# Approximate values from a learned model for known or invented materials

CaLa2Se4 in Imma by ML-r²SCAN+rVV10 => hole mass 1.26 m_e
amorphous Ga/W-doped ZnO (15 cation % Ga and 6 cation % W) by ML-r²SCAN+rVV10 (remark: a learned potential made the glass) => density 5.70 g/cm³
Cr2O5H3 in Cm, monoclinic by ML-r²SCAN+U+rVV10 => mean electron mass 3.5 m_e
amorphous silicon-arsenic-antimony-sulfur (56 at.% Si, 20 at.% As, 12 at.% Sb and 12 at.% S) by an ML model of a learned potential => density 3.80 g/cm³
ZrBa6O8 in Fm-3m, cubic by ML-r²SCAN, quasi-harmonic to first order => mean linear thermal expansion at 300 K by r2SCAN 12.1 10⁻⁶/K
C (111) (diamond type)–Pt (001) interface by ML-r²SCAN+rVV10 with HSE06 band edges => electron barrier 3.97 eV
Pb3AgSiS4Br3(10-10) slab in P6_3, hexagonal by ML-r²SCAN => ionization energy 5.99 eV
ZnBaSi2 in Pnma, orthorhombic by ML-r²SCAN => energy of formation -0.36 eV/atom
amorphous Al/Ti-doped SiO2 (18 cation % Al and 5 cation % Ti) by ML-r²SCAN (remark: a learned potential made the glass) => static dielectric constant 4.50
Na3TaO4 in I-43m, Ta on Na's site by ML-HSE06 (remark: further charges may be stable) => transition level above valence band (0/-1) 5.19 eV
cubic ZnS (100) contacted by NiS (11-20) by ML-r²SCAN+rVV10 with HSE06 band edges (remark: this method failed a lab check) => electron barrier 2.26 eV
RhNb7 in I4/mmm, tetragonal by ML-r²SCAN => shear modulus 62 GPa
VNbSm3O9 in Pm, monoclinic by ML-r²SCAN => electronic permittivity by r2SCAN 4.92
Fe3Ni4H in I4/mmm by ML-r²SCAN => plasma frequency 5.42 eV
Sc3C3N7 in P2/c, monoclinic by ML-r²SCAN => electronic permittivity 5.45
rock salt-structured ZrN (001)–Ca (111) interface by ML-r²SCAN+rVV10 (remark: this method failed a lab check) => work of separation 1.34 J/m²
HfSi2 on AlP (001) by ML-r²SCAN => interface energy 0.45 J/m²
SbPO5(0 1 0) slab in C2/c, monoclinic by ML-r²SCAN+rVV10 => surface energy 1.16 J/m2
W in Pm-3n, dilute Cu solute by ML-r²SCAN => heat of solution from its element 1.23 eV
BeZnTe2 in Pmc2_1, orthorhombic by ML-HSE06 => predicted band gap 2.52 eV
Tl4VCl3O13 in P-1, Pb on Tl's site by ML-HSE06 (remark: further charges may be stable) => transition level above valence band (0/-1) 2.97 eV
Ru2K5Cs2CO10 in Cmm2, orthorhombic by ML-r²SCAN => mean electron mass 21.7 m_e
Ni3Mn in I4/mmm, tetragonal by ML-r²SCAN => plasma frequency 5.08 eV
In0.5Ga0.5P/In0.25Al0.75P on GaAs0.625P0.375(001) by ML-HSE06+SOC (remark: this method failed a lab check) => hole barrier from the first layer into the second 0.46 eV